Calculated results with some random noise added

Task: estimate the approximate HSE06 result for C on O's site next to Nb on Hf's site in monoclinic HfO2 (P21/c) (remark: C_O–Nb_Hf(+5) may not be converged).
Answer: binding energy (positive if they attract) (C_O(+4) + Nb_Hf(+1) → C_O–Nb_Hf(+5)) -0.29 eV